| compound | method | predicted second layer's gap [eV] |
|---|---|---|
| AlGaN (87.5% Al)/In$_{0.375}$Al$_{0.5}$Ga$_{0.125}$N heterojunction, pseudomorphic on GaN(0001) | ML-HSE06 + SOC | 2.57 |
| InAsP (81.25% P)/AlAsSb (18.75% Sb) heterojunction, pseudomorphic on InP(110) | ML-HSE06 + SOC | 1.62 |
| GaAs/InGaAs (31.25% In) heterojunction, pseudomorphic on Al$_{0.9375}$Ga$_{0.0625}$As(001) | ML-HSE06 + SOC | 0.85 |
| InAlAs (43.75% In)/In$_{0.375}$Al$_{0.4375}$Ga$_{0.1875}$P heterojunction, pseudomorphic on GaAs(001) | ML-HSE06 + SOC | 2.12 |